Within ML-r²SCAN+rVV10 with HSE06 band edges, hexagonal PbI$_{2}$(0001) [4H polytype] deposited on cubic CoCr$_{2}$O$_{4}$(100) is found to have a valence-band edge of the film above that of the substrate of 0.14 eV. Within ML-r²SCAN+rVV10 with HSE06 band edges, tetragonal TeO$_{2}$(101) deposited on rhombohedral Al$_{2}$O$_{3}$(01$\bar{1}$2) is found to have a valence-band edge of the film above that of the substrate of 0.76 eV. C2/c Nb2O5(100) on Pnma SrCO3(101) was studied in ML-r²SCAN+rVV10 with HSE06 band edges, where its valence-band edge of the film above that of the substrate equals -0.63 eV. Pnnm RuSb2(010) on Pbcn CaB2O4(001) was studied in ML-r²SCAN+rVV10 with HSE06 band edges, where its valence-band edge of the film above that of the substrate equals 2.61 eV. trigonal Cs$_{2}$PtC$_{2}$(10$\bar{1}$0) deposited on cubic GaP(100) was studied in ML-r²SCAN+rVV10 with HSE06 band edges, where its valence-band edge of the film above that of the substrate equals 1.44 eV. Fm-3m AgCl(100) on Cmce LaOS(110), fit 2 was studied in ML-r²SCAN+rVV10 with HSE06 band edges, where its valence-band edge of the film above that of the substrate equals -1.33 eV. fluorite CaF$_{2}$(111) deposited on rhombohedral MgCN$_{2}$(01$\bar{1}$2) was studied in ML-r²SCAN+rVV10 with HSE06 band edges, where its valence-band edge of the film above that of the substrate equals -3.92 eV. cubic KMgF$_{3}$(100) deposited on orthorhombic PbZrO$_{3}$(001) was studied in ML-r²SCAN+rVV10 with HSE06 band edges, where its valence-band edge of the film above that of the substrate equals -3.82 eV. rhombohedral KErS$_{2}$(10$\bar{1}$4) deposited on monoclinic BiVO$_{4}$(11$\bar{1}$) was studied in ML-r²SCAN+rVV10 with HSE06 band edges (remark: 4f levels left out), where its valence-band edge of the film above that of the substrate equals 1.40 eV. Within ML-r²SCAN+rVV10 with HSE06 band edges, orthorhombic LaOS(110) deposited on cubic Cu$_{3}$NbSe$_{4}$(110) is found to have a valence-band edge of the film above that of the substrate of 0.62 eV. Within ML-r²SCAN+rVV10 with HSE06 band edges, R-3c AlF3(01-12) on P-4m2 Si3Ge(112) [diamond structure (110)] is found to have a valence-band edge of the film above that of the substrate of -7.15 eV. orthorhombic Sr$_{3}$P$_{4}$(110) deposited on chalcopyrite AgGaTe$_{2}$(101) was studied in ML-r²SCAN+rVV10 with HSE06 band edges, where its valence-band edge of the film above that of the substrate equals -0.05 eV. Within ML-r²SCAN+rVV10 with HSE06 band edges, cubic AlP(110) deposited on cubic Tm$_{2}$O$_{3}$(110) (remark: 4f levels left out) is found to have a valence-band edge of the film above that of the substrate of 2.76 eV. Fm-3m RbF(100) on Amm2 KNbO3(010), fit 2 was studied in ML-r²SCAN+rVV10 with HSE06 band edges, where its valence-band edge of the film above that of the substrate equals -1.21 eV. Within ML-r²SCAN+rVV10 with HSE06 band edges, rhombohedral BaTiO$_{3}$(11$\bar{2}$0) deposited on cubic GaP(110) is found to have a valence-band edge of the film above that of the substrate of -3.33 eV. cubic AlAs(100) deposited on rhombohedral YOF(0001) was studied in ML-r²SCAN+rVV10 with HSE06 band edges, where its valence-band edge of the film above that of the substrate equals 3.73 eV.